PbGe2V2O11 (R-3m) | ML-r²SCAN | hole effective mass mp*: 2.7 m0
C2H4CdIN5 (No. 14) | ML-HSE06 | high-frequency dielectric constant: 3.1
Y2Co2Se5 (No. 148) | ML-r2SCAN+rVV10 | formation energy: -1.2 eV atom⁻¹
NiSi2(111) on top of monoclinic BiVO4(010) | ML-r2SCAN+rVV10 with HSE06 band edges (remark: this method failed a lab check) | electron injection barrier: 0.3 eV
Au(100) on top of AlPO4(10-10), fit 2 | ML-r2SCAN+rVV10 with HSE06 band edges (remark: this method failed a lab check) | electron injection barrier: 1.5 eV
P63/mmc Ti2AlN(0001) on Pn-3m Ag2O(100) | ML-r2SCAN+rVV10 with HSE06 band edges (remark: this method failed a lab check) | electron injection barrier: 0.1 eV
MgHgF4 (Pmma) | ML-r2SCAN+U | predicted Eg: 2.8 eV
amorphous 57.3TeO2·34.6TiO2·8.1Al2O3 | ML-r2SCAN+rVV10 (remark: a learned potential made the glass) | ΔEf: -2.1 eV atom⁻¹
Pt(001) on MoSi2(001) (molybdenum disilicide structure) | ML-r2SCAN+rVV10 (remark: this method failed a lab check) | interfacial work of separation: 5.1 J m-2
LiBiO2 (No. 80) | ML-r2SCAN+rVV10 | bulk modulus B0: 40 GPa
amorphous La52Sc27As21 oxide | ML-r²SCAN (remark: a learned potential made the glass) | formation energy E_f: -3.3 eV atom⁻¹
amorphous Si0.55La0.45O0.887N0.592 | ML-HSE06 (remark: a learned potential made the glass) | predicted Eg including tail states: 4.1 eV